Estimated by a model fitted to DFT

compound  space group  system  theory  result
rutile SnO2  -  C incorporated on the O sublattice adjacent to Te incorporated on the O sublattice  estimated HSE06  binding energy (positive if they attract) (Fermi level at the conduction band's bottom) 0.85 eV
monoclinic HfO2  -  B incorporated on the Hf sublattice adjacent to a vanadium interstitial defect  ML-predicted HSE06  binding energy (positive if they attract) (between neutral defects) 4.96 eV
β-Ga2O3  C2/m  Mg on Ga's site next to Se on O's site  surrogate HSE06  binding energy (positive if they attract) (Mg_Ga(-1) + Se_O(0) → Mg_Ga–Se_O(-1)) -0.08 eV
wurtzite ZnO  P63mc  vacancy of O next to interstitial Zn  ML-predicted HSE06  binding energy (positive if they attract) (v_O(0) + Zn_i(+2) → v_O–Zn_i(+2)) 0.85 eV
hafnon (HfSiO4)  -  P incorporated on the Si sublattice adjacent to a F interstitial defect  estimated HSE06  binding energy (positive if they attract) (P_Si(+1) + F_i(-1) → P_Si–F_i(0)) 0.59 eV
quartz (SiO2)  P3221, no. 154  Sn incorporated on the Si sublattice adjacent to Sr incorporated on the Si sublattice  ML-estimated HSE06  binding energy (positive if they attract) (Sn_Si(0) + Sr_Si(-1) → Sn_Si–Sr_Si(-1)) 0.36 eV
InP  -  Cl incorporated on the P sublattice adjacent to a P antisite on the In site  estimated HSE06  binding energy (positive if they attract) (Cl_P(+2) + P_In(0) → Cl_P–P_In(+2)) 1.42 eV
cubic diamond (C)  -  substitutional Pd dopant adjacent to a substitutional Si dopant  ML-estimated HSE06  binding energy (positive if they attract) (Pd_C(-1) + Si_C(0) → Pd_C–Si_C(-1)) -0.28 eV
3C-SiC  F-43m  Cl on C's site next to P on Si's site  ML-predicted HSE06  binding energy (positive if they attract) (Fermi level at mid-gap) -0.34 eV
diamond cubic Si  Fd-3m  S on Si's site next to interstitial F  ML-estimated HSE06  binding energy (positive if they attract) (Fermi level at mid-gap) 1.53 eV
ordered Hf0.5Zr0.5O2  Pc, no. 7  N incorporated on the O sublattice adjacent to Sc incorporated on the Zr sublattice, chemically ordered alloy  ML-estimated HSE06  binding energy (positive if they attract) (N_O(+3) + Sc_Zr(-1) → N_O–Sc_Zr(+2)) 0.93 eV
wurtzite AlN  P63mc  Fe on Al's site next to interstitial Cl  estimated HSE06  binding energy (positive if they attract) (Fe_Al(0) + Cl_i(+1) → Fe_Al–Cl_i(+1)) 0.47 eV
alpha-quartz GeO2  -  Ti incorporated on the Ge sublattice adjacent to a H interstitial defect  ML-HSE06  binding energy (positive if they attract) (Ti_Ge(0) + H_i(-1) → Ti_Ge–H_i(-1)) 0.59 eV
cubic Sc2O3  Ia-3, no. 206  S incorporated on the O sublattice adjacent to Sn incorporated on the Sc sublattice  ML-predicted HSE06  binding energy (positive if they attract) (S_O(+4) + Sn_Sc(+1) → S_O–Sn_Sc(+5)) -1.1 eV
GaP  -  Se incorporated on the P sublattice adjacent to Te incorporated on the P sublattice  ML-predicted HSE06  binding energy (positive if they attract) (Se_P(+1) + Te_P(+1) → Se_P–Te_P(+2)) -0.37 eV
bixbyite Y2O3  -  Nb incorporated on the Y sublattice adjacent to a H interstitial defect  ML-estimated HSE06  binding energy (positive if they attract) (between neutral defects) 3.02 eV
wurtzite GaN  P63mc  Fe on Ga's site next to Hf on Ga's site  surrogate HSE06  binding energy (positive if they attract) (Fe_Ga(-1) + Hf_Ga(+1) → Fe_Ga–Hf_Ga(0)) 0.7 eV
monoclinic ZrO2  P21/c, no. 14  As incorporated on the O sublattice adjacent to Cl incorporated on the O sublattice  ML-estimated HSE06  binding energy (positive if they attract) (As_O(+3) + Cl_O(+1) → As_O–Cl_O(+4)) 0.3 eV
ZnSe  -  Cl interstitial defect adjacent to a Fe interstitial defect  ML-estimated HSE06  binding energy (positive if they attract) (between neutral defects) 1.61 eV
diamond-cubic Ge  Fd-3m  Si on Ge's site next to interstitial Cu  ML-estimated HSE06  binding energy (positive if they attract) (Si_Ge(0) + Cu_i(+1) → Si_Ge–Cu_i(+1)) 0.04 eV
CdTe  -  F incorporated on the Te sublattice adjacent to a Cr interstitial defect  ML-predicted HSE06  binding energy (positive if they attract) (between neutral defects) 0.68 eV
cuprite Cu2O  -  Sr incorporated on the Cu sublattice adjacent to Zn incorporated on the Cu sublattice  estimated HSE06  binding energy (positive if they attract) (Fermi level at the conduction band's bottom) 0.4 eV
BN  F-43m, no. 216  Ga incorporated on the B sublattice adjacent to Mn incorporated on the B sublattice  ML-predicted HSE06  binding energy (positive if they attract) (Ga_B(0) + Mn_B(-1) → Ga_B–Mn_B(-1)) 0.05 eV
MgO  Fm-3m  Be on Mg's site next to Zr on Mg's site  estimated HSE06  binding energy (positive if they attract) (Fermi level at the valence band's top) 0.02 eV